Within ML-GGA-PBEsol, the (0001) surface of Zr5Si3 (zirconium silicide) (space group P63/mcm) is found to have a surface formation energy of 2.00 J/m^2.
Ag2MgGeS4 (space group P63/m) was studied in ML-r²SCAN, where its hole effective mass equals 1.58 m_e.
non-crystalline Ti–Ta–Bi–O (15.1 at.% Ti, 13.6 at.% Ta, 2.8 at.% Bi and 68.5 at.% O) was studied in ML-r2SCAN+rVV10 (remark: a learned potential made the glass), where its energy of formation equals -3.03 eV atom⁻¹.
Immm K2PtS2(011) on F-43m SiGe(110) was studied in ML-r2SCAN+rVV10 (remark: this method failed a lab check), where its interface separation energy equals 0.44 J/m^2.